Machine-learning estimates for known or invented materials (not calculations):

With ML-r2SCAN+rVV10, we obtain for Ba2CuTaTe5 (Pm) a stiffness matrix element C11 of 53 GPa.
Calculations on OsCeNiWO6 (P2_1, no. 4) with ML-r2SCAN+U and HSE06 yield a stiffness matrix element C11 of 296 GPa.
With ML-r2SCAN+rVV10, we obtain for C8H13ClN2O4Pd (P2_1/m, no. 11) a stiffness matrix element C11 of 25 GPa.
Calculations on Ra7Au4O (C2/m) with ML-DFT (r2SCAN) yield a stiffness matrix element C11 of 36 GPa.
With ML-r2SCAN+rVV10 and r2SCAN, we obtain for LiZnSbSe3 (P6_422, no. 181) a stiffness matrix element C11 of 64 GPa.
Calculations on Ba3NiIr2Ga2Sn (Amm2) with ML-DFT (r2SCAN) yield a stiffness matrix element C11 of 84 GPa.
Calculations on CaSc2Ti5N4 (C2/m) with ML-DFT (r2SCAN) yield a stiffness matrix element C11 of 267 GPa.
Calculations on Hf6S (P-31m, no. 162) with ML-DFT (r2SCAN) yield a stiffness matrix element C11 of 199 GPa.